# Predictions of a model fitted to DFT for real and hypothetical materials (not calculations)

Calculations on R-3m CuGaO2(01-12) on P-4m2 InGaSb2(001) [zincblende (100)] with ML-r2SCAN+rVV10 with HSE06 band edges yield a valence offset (film less substrate) of -1.77 eV.
Calculations on ZnAgMgLiAs2 (P-4m2) with ML-r2SCAN meta-GGA yield an estimated band gap of 0.41 eV.
With ML-r2SCAN meta-GGA, we obtain for TiCaSrTeO7 (Cc) an electronic permittivity by r2SCAN of 4.18.
Calculations on a Ca2In contact on diamond (110) with ML-r2SCAN with HSE06 band edges (remark: this method failed a lab check) yield an electron barrier of 4.09 eV.
With ML-HSE06 hybrid DFT, we obtain for the TiIn2F6(001) surface (C2/m) (from the bulk band edges) an ionization energy of 5.69 eV.
With ML-r2SCAN meta-GGA, we obtain for CsNpTl2Br4F4 (Pmc21) a mean electron effective mass of 22.5 m_e.
With ML-r2SCAN meta-GGA, we obtain for Si–Ta–Y–O–N glass (27.8 at.% Si, 3.9 at.% Ta, 3.9 at.% Y, 50.2 at.% O and 14.1 at.% N) (remark: a learned potential made the glass) an estimated gap with tail states of 2.99 eV.
Calculations on the CoSe homobilayer with ML-r2SCAN+rVV10 (remark: this method failed a lab check) yield a work of separation of 0.380 J/m².